Surrogate-model predictions

formula & theory & ideal work of separation (W_sep) [J/m^2] \\
\hline
orthorhombic Ta₅B₆(010) on orthorhombic cobalt monoboride (110) & estimated r²SCAN+rVV10 & 4.93 \\